Estimates from a network trained on simulations for known or invented materials (not calculations):

Compound & Symmetry & Method & Hole mass [m_e] \\
\hline
MnFe2S4 & I-42m, no. 121 & ML-r²SCAN & 2.3 \\
SrGa2O4 & P6322, no. 182 & ML-r2SCAN+rVV10 & 5 \\
C12H17PS & P1 & ML-r2SCAN+rVV10 & 9 \\
C12H13CuIO3 & C2/c, no. 15 & ML-r2SCAN+rVV10 & 13 \\
K2WSe4 & Pnma & ML-r2SCAN+rVV10 & 1.1 \\
K4RbNaMg2Br10 & C2, no. 5 & ML-r2SCAN+rVV10 & 5 \\
Cu3W2F12·12H2O & P-1, no. 2 & ML-r2SCAN+U & 17 \\
RbCuCS3 & P21/c, no. 14 & ML-r²SCAN & 2.8 \\
BaTaSe2OF13 & C2 & ML-r2SCAN+rVV10 & 16 \\
C11H16Cl4 & P21 & ML-r2SCAN+rVV10 & 11 \\
K3CaNi2F9 & P-3m1, no. 164 & ML-r2SCAN+U & 18 \\
CuGa3P2S2 & Pm, no. 6 & ML-r²SCAN & 0.7 \\